Estimated by a model fitted to DFT

We ran estimated HSE06 hybrid DFT on Nb on Si's site next to a vacancy of Si in alpha-quartz SiO2 [P3221] (remark: shallow levels aren't counted) and found that its ε(0/1-) − Ev is 3.97 eV.

We ran ML-predicted HSE06 hybrid DFT on the aluminum-niobium pair (Al(Hf)–Nb(Hf)) in HfO2 [Pca21] (remark: shallow levels aren't counted) and found that its ε(0/1-) − Ev is 4.12 eV.